amorphous Ge29Si30S41; ML-r2SCAN+rVV10 (remark: a learned potential made the glass); energy of formation ΔEf: -0.23 eV atom⁻¹
Li2O(110) (antifluorite type)–TiAl(101) interface; ML-r2SCAN+rVV10 with HSE06 band edges; n-type SBH: 2.71 eV
CrGdTeO6 in P-31c; ML-r2SCAN and HSE06; total (electronic + ionic) dielectric constant: 12.5
HfIn2O4S in R-3m; ML-DFT (r2SCAN); estimated VBM–CBM gap: 1.57 eV
face-centered cubic Pd, dilute-limit Ti incorporation; ML-DFT (r2SCAN); enthalpy of solution from the pure element: -3.23 eV
Mg2GeI6 in I4/m; ML-r2SCAN+rVV10; hole effective mass: 1.29 m0
V5Mo2O19 in Pm; ML-hybrid DFT (HSE06); estimated VBM–CBM gap: 1.82 eV
Cu3Sr2O4Br2 in I4/mmm; ML-r2SCAN+U; hole effective mass: 1.05 m0
TaVO4 in I41/a; ML-hybrid DFT (HSE06); estimated VBM–CBM gap: 2.64 eV
melt-quenched amorphous Sn11Se26Nb63; ML-r2SCAN+rVV10 (remark: a learned potential made the glass); density: 7.41 g cm⁻³
Ni2Ta2O7 in C2/m; ML-DFT (r2SCAN); compression modulus: 130 GPa
monoclinic NbAs2(001) deposited on orthorhombic ZrSi(010), coincidence cell 3; ML-r2SCAN+rVV10 (remark: this method failed a lab check); work of separation (WoS): 2.78 J/m2
Ta2Zn3C5 in R-3m, interchange of one Ta atom and one Zn atom, charge: 0; ML-DFT (r2SCAN); defect formation energy E_form of a closely spaced antisite pair: 2.25 eV
BaMgCr2O8 in P-3m1; ML-r2SCAN and HSE06; ε_inf: 3.17
hexagonal Li3P(0001) deposited on tetragonal PbTiO3(100); ML-r2SCAN+rVV10 (remark: this method failed a lab check); work of separation (WoS): 1.49 J/m2
GaZn3LiS5 in P1; ML-DFT (r2SCAN); E_form: -1.05 eV atom⁻¹